formula; method; remark; low-frequency dielectric constant
amorphous TeO2-GeO2-ZnO (molar ratio 42:33:25); ML-DFT (r2SCAN); a learned potential made the glass; 13.1
amorphous In2O3-SnO2-TiO2 (molar ratio 28.2:37.2:34.6); ML-DFT (r2SCAN); a learned potential made the glass; 18.0
amorphous Ta2O5-Y2O3-ZrO2 (molar ratio 39.3:24.6:36.1); ML-DFT (r2SCAN); a learned potential made the glass; 20.3
amorphous Si71Ba20P9 oxide; ML-DFT (r2SCAN); a learned potential made the glass; 6.29
amorphous Al2O3-BaO-La2O3-PbO (molar ratio 37.1:48.6:5.7:8.6); ML-DFT (r2SCAN); a learned potential made the glass; 12.6
amorphous Ta2O5-Li2O-GeO2 (molar ratio 52.8:32.4:14.8); ML-DFT (r2SCAN); a learned potential made the glass; 15.8
amorphous Al0.6Hf0.4O0.68N0.68; ML-DFT (r2SCAN); a learned potential made the glass; 15.4
amorphous Si0.64Mg0.29B0.07O0.61N0.71; ML-DFT (r2SCAN); a learned potential made the glass; 8.2
amorphous P0.41Al0.24La0.24Zr0.11O1.38N0.39; ML-DFT (r2SCAN); a learned potential made the glass; 12.6
amorphous Ga0.39In0.38Zn0.23O1.385; ML-DFT (r2SCAN); a learned potential made the glass; 13.8
amorphous Si0.71Ge0.29O1.36N0.43; ML-DFT (r2SCAN); a learned potential made the glass; 5.56
amorphous In2O3-SrO (29.1 mol% SrO, balance In2O3); ML-DFT (r2SCAN); a learned potential made the glass; 15.2
amorphous In50Zn25Sn16Al9 oxide; ML-DFT (r2SCAN); a learned potential made the glass; 14.8
amorphous Bi2O3-doped La2O3 (22 mol% Bi2O3); ML-DFT (r2SCAN); a learned potential made the glass; 24.9
amorphous Ti57Si31Ta12 oxide; ML-DFT (r2SCAN); a learned potential made the glass; 14.3
amorphous Al49Ti20Zn20Cr11 oxide; ML-DFT (r2SCAN); a learned potential made the glass; 13.3
amorphous Sn87Ga6Zn4Al3 oxide; ML-DFT (r2SCAN); a learned potential made the glass; 14.4
amorphous Al2O3-Ta2O5-MgO (molar ratio 27.5:25.2:47.3); ML-DFT (r2SCAN); a learned potential made the glass; 12.5
amorphous HfO2-doped CaO (23 mol% HfO2); ML-DFT (r2SCAN); a learned potential made the glass; 14.8
amorphous Ge59Te24Sb17; ML-DFT (r2SCAN); a learned potential made the glass; 29.9
amorphous Si0.7Al0.3O1.26N0.4; ML-DFT (r2SCAN); a learned potential made the glass; 6.08
amorphous TiO2-TeO2-Nb2O5-Ta2O5 (molar ratio 52:32.4:12.7:2.9); ML-DFT (r2SCAN); a learned potential made the glass; 25.7
amorphous Se30Al29As27Te14; ML-DFT (r2SCAN); a learned potential made the glass; 12.1
amorphous B2O3-doped Nb2O5 (8 mol% B2O3); ML-DFT (r2SCAN); a learned potential made the glass; 22.6